Estimated by a model fitted to DFT

surrogate HSE06 gives a silver-on-indium substitution neighboring iron at an interstitial site in InP a binding energy (positive if bound) for E$_F$ = E$_v$ + E$_g$/2 of 1.2 eV.

estimated HSE06 gives Cl on As's site next to Zn on B's site in cubic BAs (F-43m) a binding energy (positive if bound) for neutral defects of 2.67 eV.

surrogate HSE06 gives Lu on Zn's site next to interstitial F in wurtzite ZnO (P63mc) a binding energy (positive if bound) for (Lu$_{Zn}$–F$_{i}$)$^{0}$ formed from Lu$_{Zn}^{+}$ + F$_{i}^{-}$ of 1.01 eV.

estimated HSE06 gives a germanium-on-zirconium substitution neighboring an antimony-on-hafnium substitution in HfZrO$_4$ (Pc) (an ordered alloy) a binding energy (positive if bound) for neutral defects of 0.2 eV.

ML-estimated HSE06 predicts that a hafnium-on-silicon substitution neighboring a tantalum-on-silicon substitution in β-Si$_3$N$_4$ has a binding energy (positive if bound) for p-type limit, E$_F$ = E$_v$ of 0.16 eV.

ML-predicted HSE06 gives Au on Si's site next to interstitial N in diamond cubic Si (Fd-3m) a binding energy (positive if bound) for neutral defects of 1.46 eV.

estimated HSE06 predicts that a calcium-on-boron substitution neighboring a lanthanum-on-boron substitution in c-BN has a binding energy (positive if bound) for (Ca$_{B}$–La$_{B}$)$^{0}$ formed from Ca$_{B}^{0}$ + La$_{B}^{0}$ of 1.26 eV.

surrogate HSE06 gives a zirconium-on-zinc substitution neighboring a gallium vacancy in InGaZnO$_4$ (P2/m) (an ordered alloy) a binding energy (positive if bound) for (Zr$_{Zn}$–V$_{Ga}$)$^{-}$ formed from Zr$_{Zn}^{2+}$ + V$_{Ga}^{3-}$ of 2.4 eV.

surrogate HSE06 predicts that a molybdenum-on-hafnium substitution neighboring hydrogen at an interstitial site in m-HfO$_2$ has a binding energy (positive if bound) for neutral defects of 1.6 eV.

ML-HSE06 predicts that an arsenic vacancy neighboring fluorine at an interstitial site in AlAs has a binding energy (positive if bound) for p-type limit, E$_F$ = E$_v$ of 1.31 eV.

estimated HSE06 predicts that iron at an interstitial site neighboring hydrogen at an interstitial site in cubic Sc$_2$O$_3$ (Ia$\bar{3}$) has a binding energy (positive if bound) for neutral defects of 2.7 eV.

estimated HSE06 predicts that Ni on Al's site next to Te on N's site in wurtzite AlN (P63mc) has a binding energy (positive if bound) for neutral defects of 5.33 eV.